{"compound": "As1 Mg1 Mn1 O6 V1", "space_group": "Pnna", "method": "ML-r²SCAN+U and HSE06", "ion-clamped dielectric constant": 3.59}
{"compound": "Au1 La3 Se7 Si1", "space_group": "P6_3", "method": "ML-r²SCAN", "r2SCAN electronic dielectric constant": 7.83}
{"compound": "As2 Ge1 O10 Pt1 Sr2", "space_group": "Pmn2_1", "method": "ML-r²SCAN", "ion-clamped dielectric constant": 3.46}
{"compound": "Hf2MnO5", "space_group": "Pbca", "method": "ML-r²SCAN", "r2SCAN electronic dielectric constant": 4.57}
{"compound": "Ag2 Hg1 Si1 Te4", "space_group": "I-42m", "method": "ML-r²SCAN", "r2SCAN electronic dielectric constant": 11.8}
{"compound": "CsAgS", "space_group": "C222", "method": "ML-HSE", "ion-clamped dielectric constant": 3.90}
{"compound": "gamma-lithium metaaluminate", "method": "ML-r²SCAN", "r2SCAN electronic dielectric constant": 2.59}
{"compound": "Na7LiPt8As8S16", "space_group": "P1", "method": "ML-r²SCAN", "ion-clamped dielectric constant": 7.93}
{"compound": "HgZnSi2As4", "space_group": "I-4", "method": "ML-HSEsol", "ion-clamped dielectric constant": 11.8}
{"compound": "ThPa3V5Si3O28", "space_group": "P1", "method": "ML-HSE06, on the structure from r²SCAN", "high-frequency dielectric constant (HSE06)": 3.22}
{"compound": "As3 Br1 O12 Sr5", "space_group": "P6_3/m", "method": "ML-r²SCAN", "ion-clamped dielectric constant": 3.01}
{"compound": "OsSi2S2", "space_group": "P21/c", "method": "ML-HSE", "ion-clamped dielectric constant": 11.7}